Learned estimates of DFT results for real and hypothetical materials (not simulated directly):

ML-r2SCAN run on MgZn4Pd9RhS3 (space group P-62m) finished: sunlight absorbed by an opaque piece = 43 %
ML-r2SCAN run on LaGe2SbP (space group P4/nmm) finished: formation energy with spin-orbit coupling = -0.6 eV/atom
ML-r2SCAN run on Ca16Mg6CuAu2 (space group P-3m1) finished: absorption of a small sphere in water (700 to 1350 nm) = 4.6 μm²/μm³
ML-r²SCAN+rVV10 with HSE06 band edges run on P-3m1 Ge2Sb2Te5(0001) on top of P21/c TaON(111), fit 2 finished: conduction offset (film less substrate) = -0.5 eV